All values below are estimates from a machine-learned model of what the named method would give, not calculations or measurements. Some random noise has been added.

As for the Si-on-O substitution directly beside a single Ta interstitial in La2O3 (P-3m1), the pair dissociation energy (energy needed to split the neutral pair into isolated neutral defects) with ML-estimated HSE06 comes out at 3.3 eV.
The ML-estimated HSE06 prediction for the defect binding energy (pair and separate parts all uncharged, positive means bound) of the nearest-neighbour pair of the Sb-on-O substitution and a single Mn atom replacing Sr in tetragonal SrTiO3 is about 5.3 eV.
Next is the Mo interstitial located at the Si(001)/Nb (bcc) boundary (remark: an idealized interface), where ML-estimated r2SCAN puts the dopant segregation energy at -2.27 eV.
Applied to Cu(111)/trigonal boria-type B2O3(01-11) with Si at a coverage of 1/4 ML between film and substrate (remark: this method failed a lab check: a work of adhesion's change between two substrates), ML-estimated r2SCAN+rVV10 gives the relaxed adhesion energy (work per area to split the interface, minimized over which surface keeps the impurity) as 0.14 J/m².
We report the ML-estimated r2SCAN+rVV10 relaxed separation energy per unit area for a film of CuPd(110) on Hf-ended orthorhombic perovskite-type SrHfO3(101) with 10.5 atoms/nm² of C at the interface (remark: this method failed a lab check: a work of adhesion's change between two substrates) as 1.1 J/m².
Turning to substitutional N on the O site paired with an extra Pt atom between lattice sites at nearest-neighbour distance in bixbyite Sc2O3, the ML-estimated HSE06 binding energy (drop in energy from two distant neutral defects to one neutral pair) amounts to about 4.10 eV.
Within ML-estimated r2SCAN, the segregation energy (dopant energy at the best interface site minus that inside the semiconductor) for the PtGe2 (CaCl2 type)/Si(110) interface with Bi on a host lattice site (remark: an idealized interface) comes to -0.92 eV.
With exchange and correlation described by ML-estimated r2SCAN, the film-substrate work of separation (including relaxation, with the impurity remaining on the surface where it is more stable) for Mo-ended SrMoO3(001) (cubic perovskite structure) covered first with 8.2 atoms of B per square nanometre and then with Bi(0001) (remark: not checked against measurements) is 0.80 J/m².
Within ML-estimated r2SCAN, the interface segregation energy (lowest-energy interface site minus semiconductor bulk site) for the amorphous Ti0.6Zn0.4O1.6/SiGe(001) interface with the Pd interstitial (remark: an idealized interface; a learned potential made the glass) comes to about -0.72 eV.
Estimated pair binding energy (energy of the isolated neutral defects minus that of the neutral pair) for zinc-blende ZnSe containing one Si atom in place of a host Zn atom and the As-on-Se substitution as nearest neighbours (ML-estimated HSE06): 3.3 eV.
[ML-estimated HSE06] The complex binding energy (sum of the two neutral formation energies minus that of the neutral pair) for the Ti_W substitutional defect immediately neighbouring a single Se vacancy in WSe2 (P63/mmc) is about 0.41 eV.
In this work, the neutral binding energy (referenced to the two isolated neutral defects, positive if pairing is favoured) for a pair of adjacent defects in zinc-blende GaSb comprising a single S interstitial and substitutional P on the Sb site at the ML-estimated HSE06 level is 0.77 eV.
Applied to the Fe_i defect attached to a dopant-vacancy complex of composition N4V in silicon, ML-estimated HSE06 gives the attachment energy (one extra neutral interstitial joining a neutral cluster, positive if bound) as about 0.44 eV.
As for Ga on a host lattice site where YPd3 meets Si(001) (remark: an idealized interface), the segregation energy (energy change on moving the dopant from inside the semiconductor to its most stable interface site) with ML-estimated r2SCAN comes out at -1.2 eV.
ML-estimated HSE06 puts the pairing energy (isolated neutral defects minus neutral pair, positive if bound) for an extra F atom between lattice sites next to one W atom in place of a host Ge atom in Ge (Fd-3m) at 1.51 eV.
Applied to bixbyite Y2O3 with a single Au interstitial sitting right next to one W atom in an interstitial position (remark: all defects neutral), ML-estimated HSE06 gives the defect-defect binding energy as about 3.71 eV.
The table lists the ML-estimated HSE06 defect binding energy (pair and separate parts all uncharged, positive means bound) for an extra B atom between lattice sites immediately neighbouring Br at a site normally held by O in monoclinic HfO2 as -0.94 eV.
Q: What is the ML-estimated r2SCAN+rVV10 relaxed separation energy per unit area for Cr(110) on X2 oxyorthosilicate-type Y2SiO5(001) with Zr at a dose of 3.5e14 cm^-2 between them (remark: this method failed a lab check: a work of adhesion's change between two substrates)? A: about 2.2 J/m².
